Properties predicted by machine learning for materials that may not exist (not first-principles results).

[ML-HSE06] Cd₃BeTe₄ in P-43m, No. 215, beryllium-site vanadium (remark: further charges may be stable): (0/-) acceptor level above the valence band = 2.11 eV
[ML-r²SCAN] amorphous SiO₂/HfO₂ with a mixed-oxide dipole layer (75% B, 25% Bi) (remark: a learned potential made the glass; this method failed a lab check; the HfO2 is largely crystalline): ΔV_th = -0.454 V
[ML-r²SCAN+D3] amorphous Ge₂₈Se₁₇S₅₅ (at.%) (remark: a learned potential made the glass): predicted bandgap without tail states = 2.23 eV
[ML-HSE06] BaNiO2 in Cmcm, C on O's site (remark: further charges may be stable): (0/-) acceptor level above the valence band = 1.41 eV
[ML-r²SCAN+rVV10, quasi-harmonic to first order] AgAl₉P₄Se₈ in P2₁, No. 4: average linear CTE at 300 K (r2SCAN) = 5.7 ×10⁻⁶ K⁻¹
[ML-HSE06 + SOC] interface of In₀.₁₂₅Ga₀.₈₇₅As₀.₆₂₅Sb₀.₃₇₅ with Ge on a (110) InP substrate (remark: this method failed a lab check): conduction band step from In₀.₁₂₅Ga₀.₈₇₅As₀.₆₂₅Sb₀.₃₇₅ to Ge = -0.30 eV
[ML-r²SCAN+rVV10] TlThSe₂F in Cc, No. 9: electron effective mass = 1.00 m_0
[ML-r²SCAN] TbAlSe3 in Pna21: total (electronic + ionic) dielectric constant = 14.1
[ML-r²SCAN+rVV10] two-layer AgCN₂H₃ slab (remark: this method failed a lab check): energy per unit area required to separate the layers = 0.357 J/m2
[ML-r²SCAN] fcc nickel, isolated Cu solute atom: solution energy relative to the elemental solute = 0.18 eV
[ML-r²SCAN] Ca₃Pt deposited on ZrO₂ (remark: a learned potential made the glass): unrelaxed W_sep = 2.91 J/m2
[ML-r²SCAN] AuBe on amorphous ZrO2 (remark: a learned potential made the glass): unrelaxed W_sep = 2.71 J/m2